1. ZnxMg1−xSe (x = 0.4375)–GaSb heterointerface, pseudomorphic on InP(110): ML-HSE06 + spin-orbit coupling (remark: this method failed a lab check) electron barrier from Zn0.4375Mg0.5625Se into GaSb 0.06 eV
2. AlAs0.5625Sb0.4375/Zn0.1875Cd0.8125Se0.375Te0.625 on GaAs(001): ML-HSE06 + spin-orbit coupling (remark: this method failed a lab check) electron barrier from AlAs0.5625Sb0.4375 into Zn0.1875Cd0.8125Se0.375Te0.625 -0.40 eV
3. Si0.46875Ge0.5Sn0.03125–InxGa1−xP (x = 0.5) heterointerface, pseudomorphic on GaAs(110): ML-HSE06 + spin-orbit coupling (remark: this method failed a lab check) electron barrier from Si0.46875Ge0.5Sn0.03125 into In0.5Ga0.5P 0.30 eV
4. In0.125Ga0.875As/Al0.375Ga0.625P0.5Sb0.5 on AlAs(001): ML-HSE06 + spin-orbit coupling (remark: this method failed a lab check) electron barrier from In0.125Ga0.875As into Al0.375Ga0.625P0.5Sb0.5 0.40 eV
5. Si1−xSnx (x = 0.125)–Si1−xSnx (x = 0.0625) heterointerface, pseudomorphic on Ge(001): ML-HSE06 + spin-orbit coupling (remark: this method failed a lab check) electron barrier from Si0.875Sn0.125 into Si0.9375Sn0.0625 -0.14 eV
6. AlAs1−xPx (x = 0.5)–In0.3125Al0.1875Ga0.5P heterointerface, pseudomorphic on In0.0625Al0.9375As(110): ML-HSE06 + spin-orbit coupling (remark: this method failed a lab check) electron barrier from AlAs0.5P0.5 into In0.3125Al0.1875Ga0.5P 0.27 eV
7. Si0.90625Ge0.03125Sn0.0625–Al0.375Ga0.625P0.9375Sb0.0625 heterointerface, pseudomorphic on Si(001): ML-HSE06 + spin-orbit coupling (remark: this method failed a lab check) electron barrier from Si0.90625Ge0.03125Sn0.0625 into Al0.375Ga0.625P0.9375Sb0.0625 0.31 eV
8. ZnS–Al0.3125Ga0.6875As0.625P0.375 heterointerface, pseudomorphic on Ge(110): ML-HSE06 + spin-orbit coupling (remark: this method failed a lab check) electron barrier from ZnS into Al0.3125Ga0.6875As0.625P0.375 0.37 eV
9. InAs–InxGa1−xAs (x = 0.6875) heterointerface, pseudomorphic on GaSb(001): ML-HSE06 + spin-orbit coupling (remark: this method failed a lab check) electron barrier from InAs into In0.6875Ga0.3125As 0.02 eV
10. HgxCd1−xS (x = 0.3125)–AlxGa1−xP (x = 0.6875) heterointerface, pseudomorphic on GaAs(001): ML-HSE06 + spin-orbit coupling (remark: this method failed a lab check) electron barrier from Hg0.3125Cd0.6875S into Al0.6875Ga0.3125P 0.86 eV
11. Si0.0625Ge0.875Sn0.0625–Al0.1875Ga0.8125As0.875P0.125 heterointerface, pseudomorphic on Si(001): ML-HSE06 + spin-orbit coupling (remark: this method failed a lab check) electron barrier from Si0.0625Ge0.875Sn0.0625 into Al0.1875Ga0.8125As0.875P0.125 0.12 eV
12. Si0.40625Ge0.59375/Sn0.875Ge0.125 on Si0.75Ge0.25(001): ML-HSE06 + spin-orbit coupling (remark: this method failed a lab check) electron barrier from Si0.40625Ge0.59375 into Sn0.875Ge0.125 -0.14 eV
13. In0.1875Al0.1875Ga0.625P–GaAs0.75P0.125Sb0.125 heterointerface, pseudomorphic on GaAs(001): ML-HSE06 + spin-orbit coupling (remark: this method failed a lab check) electron barrier from In0.1875Al0.1875Ga0.625P into GaAs0.75P0.125Sb0.125 -0.09 eV
14. InxAl1−xAs (x = 0.5625)–GaAs1−xSbx (x = 0.75) heterointerface, pseudomorphic on InP0.75Sb0.25(001): ML-HSE06 + spin-orbit coupling (remark: this method failed a lab check) electron barrier from In0.5625Al0.4375As into GaAs0.25Sb0.75 0.11 eV
15. InP–In0.875Al0.125As0.75P0.25 heterointerface, pseudomorphic on InP(001): ML-HSE06 + spin-orbit coupling (remark: this method failed a lab check) electron barrier from InP into In0.875Al0.125As0.75P0.25 -0.18 eV
16. Si1−xGex (x = 0.25)–ZnS0.125Se0.625Te0.25 heterointerface, pseudomorphic on Si0.25Ge0.75(110): ML-HSE06 + spin-orbit coupling (remark: this method failed a lab check) electron barrier from Si0.75Ge0.25 into ZnS0.125Se0.625Te0.25 0.32 eV